| Formula | Symmetry | Theory | Result |
|---|---|---|---|
| Ca5InAl2 | I4/mcm | ML-r2SCAN | unscreened plasma frequency 2.30 eV |
| monoclinic PdLa<sub>6</sub>Te<sub>5</sub> | C2/m | ML-r2SCAN+rVV10 | unscreened plasma frequency 1.46 eV |
| cubic Ni<sub>4</sub>PbCu<sub>3</sub>O<sub>12</sub> | Im-3 | ML-r2SCAN+U | unscreened plasma frequency 2.50 eV |
| tetragonal Rh<sub>3</sub>NbTa<sub>2</sub> | P4/mmm | ML-r2SCAN | unscreened plasma frequency 6.90 eV |
| orthorhombic Mn<sub>2</sub>Pt<sub>6</sub>Zn | Fmmm | ML-r2SCAN | unscreened plasma frequency 4.35 eV |
| tetragonal Cu<sub>2</sub>Zr<sub>2</sub>Ti | P4/mbm | ML-r2SCAN | unscreened plasma frequency 2.37 eV |
| Hf3Co2N | P4/mmm | ML-r2SCAN | unscreened plasma frequency 3.30 eV |
| Ta3Be4GaC5 | P-3m1 | ML-r2SCAN | Drude plasma frequency calculated with r2SCAN 4.02 eV |
| orthorhombic Zn<sub>9</sub>Ir<sub>2</sub>Ca<sub>3</sub> | Immm | ML-r2SCAN | unscreened plasma frequency 3.87 eV |
| Al3V10Ge12Ir17Ru12 | C2/m | ML-r2SCAN | unscreened plasma frequency 2.01 eV |
| tetragonal Ta<sub>4</sub>ZrHf | I422 | ML-r2SCAN | unscreened plasma frequency 4.44 eV |
| orthorhombic Au<sub>2</sub>Sn<sub>7</sub>Sc<sub>11</sub>Ca<sub>9</sub> | Immm | ML-r2SCAN | unscreened plasma frequency 1.32 eV |